Approximate values from a learned model for materials that may not exist.

amorphous Si48Zn39Ge13 oxide; ML-r2SCAN (remark: a learned potential made the glass); static dielectric constant: 6.93
Ta0.5Ge0.19Zn0.17Ti0.14O2.08 glass; ML-r2SCAN (remark: a learned potential made the glass); static dielectric constant: 16.3